Estimated by a model fitted to DFT

- Pm-3m RuAl(110) on I41/amd Mo2N(101): ML-estimated r²SCAN+rVV10 work per unit area to separate the interface into two free surfaces 4.7 J m-2
- CaO(100) on top of Cu2ZnSiTe4(110): ML-estimated r²SCAN+rVV10 work per unit area to separate the interface into two free surfaces 0.5 J m-2
- Pt3Si(11-1) on top of SrCaSi(001): ML-estimated r²SCAN+rVV10 (remark: this method failed a lab check: work of separation) work per unit area to separate the interface into two free surfaces 2.7 J m-2
- Ru4Si3(001) on top of LaCuO3(11-20): ML-estimated r²SCAN+rVV10 work per unit area to separate the interface into two free surfaces 3.6 J m-2
- RbCl(100) on top of AuBr(001): ML-estimated r²SCAN+rVV10 work per unit area to separate the interface into two free surfaces 0.2 J m-2
- TiTc(100) on top of Ti2AlC(0001): ML-estimated r²SCAN+rVV10 work per unit area to separate the interface into two free surfaces 4.9 J m-2
- Pnma PdSi(101) on Pmmn RuB2(001): ML-estimated r²SCAN+rVV10 work per unit area to separate the interface into two free surfaces 3.2 J m-2
- Pt2Si3(0001) on top of Ir(100): ML-estimated r²SCAN+rVV10 work per unit area to separate the interface into two free surfaces 4.6 J m-2